Calculated results with some random noise added

approximate HSE06 predicts that a nearest-neighbor pair of interstitial Li and a Hf vacancy in monoclinic HfO2 (space group P21/c) (remark: the host may rearrange around v_Hf–Li_i(+1)) has a +1/-1 level relative to the VBM of 1.02 eV.

approximate HSE06 gives Al on Ga's site next to In on Ga's site in wurtzite GaN (space group P63mc) a binding energy of the 0 complex of -0.22 eV.

approximate HSE06 predicts that the Ge_Si-S_C complex in 4H-SiC has a +1/0 level relative to the VBM of 2.47 eV.

approximate HSE06 predicts that an extra, interstitial O atom beside F in place of one O atom in alpha-Al2O3 (remark: F_O–O_i(0) has rearranged away from the named sites) has a binding energy, neutral complex from neutral partners of 5.12 eV.